Predictions of a model fitted to DFT (not calculations)

At the ML-r²SCAN level, TiY6Al5 [C2/m] shows a Debye sound velocity vD of 3.37 km/s. According to ML-r²SCAN, KCdF3 [No. 62] has a me* along c of 0.54 m₀. According to ML-r²SCAN, PtGe2Si21O48 [No. 160] has an E_coh of 6.21 eV per atom. At the ML-r²SCAN level, Cu4AgIn [No. 76] shows a density of states at the Fermi level of 0.301 per eV per atom.